# Machine-learning estimates for known or invented materials (not first-principles results)

formula, symmetry, case, method, remark, result
Pd8TiSi2, No. 12, -, ML-DFT-r2SCAN, -, CIELAB lightness 80.5
C3H9N3O2, No. 19, -, ML-DFT-r2SCAN, -, vibrational contribution to the free energy at 50 K 208.4 meV atom⁻¹
Sr3Ag2O5, No. 71, -, ML-DFT-r2SCAN, -, elastic stiffness constant C44 41.6 GPa
Bi2Te2Se, No. 166, "F substitutional on Se (F_{Se}), Δμ at the growth limit of lowest defect ΔH_f", ML-r2SCAN+rVV10 with HSE06 band edges, further charges may be stable, defect formation energy at the valence band maximum (q = +1) 0.44 eV
CsRb2TaPo4, No. 121, -, ML-r2SCAN shifted to the HSE06 gap + SOC, -, refractive index perpendicular to the c axis at 589 nm 2.92
C14H14Cl2HgTa2O, P-1, -, ML-r2SCAN+rVV10 shifted to the HSE06 gap, -, direct absorption coefficient at 589 nm 0.0 per μm
CrGe, No. 12, -, ML-DFT-r2SCAN, -, min. plasma freq. 1.36 eV
Ba3FeSr3, No. 12, -, ML-DFT-r2SCAN, -, E_coh 2.20 eV per atom
SrZn2F6, No. 136, -, ML-DFT-r2SCAN, -, mean LO phonon frequency ω_LO 44.8 meV
Sr2La2Ta2O, I4/mmm, -, ML-r2SCAN+rVV10, -, position of the reflectivity dip 497 nm
AgBSiSe4, No. 82, -, ML-r2SCAN+rVV10 and r2SCAN, -, α_e 0.39
Cs8Li8Mg7CoO16, No. 8, -, ML-DFT-r2SCAN, -, FM stabilisation energy against the most favourable competing order -1 meV per magnetic atom
Mg7Ni2Au2, No. 44, -, ML-DFT-r2SCAN, -, imaginary dielectric function ε_2 (interband only) at 1.25 eV 25.6
C6H12CaO12S2, No. 2, -, ML-r2SCAN+rVV10 shifted to the HSE06 gap, -, energy at which direct absorption first reaches 1 per micrometre 4.64 eV
DyNbO4, No. 13, -, ML-DFT-r2SCAN, -, elastic stiffness constant C44 69.9 GPa
urusovite CuAlO(AsO4), -, T = 300 K, ML-DFT-r2SCAN, -, median v_g (heat carriers) 2.90 km s⁻¹
Nb5Ru4B, Pm, -, ML-DFT-r2SCAN, -, lowest principal unscreened plasma frequency 2.10 eV
CaV(CO3)2, R-3, -, ML-r2SCAN+U, -, Poisson's ratio σ 0.311
Ti5Al2C3(0001) (R-3m) on a Hf2S(0001) (P6_3/mmc) substrate, -, -, ML-r2SCAN+rVV10, -, CPD 0.12 eV
Ti2OsSn, No. 123, -, ML-DFT-r2SCAN, -, reflectivity at 450 nm 52.1 %
CuInTiSe3, No. 63, -, ML-DFT-r2SCAN, -, reflectivity at 550 nm 43.3 %
KSrF3, Pm-3m, "(110) surface, from the bulk band edges", ML-DFT-HSE06, -, electron affinity (EA) 0.67 eV
La3ScO6, No. 148, -, ML-r2SCAN shifted to the HSE06 gap, -, V-number 38.7
RhCuP, No. 31, -, ML-DFT-r2SCAN, -, reflectivity at 450 nm 46.9 %